Estimates for ideal, clean interfaces

Task: estimate the estimated r²SCAN+rVV10 result for a NbB2(0001)/monoclinic MoO2(010) junction.
Answer: work of separation 3.63 J m⁻²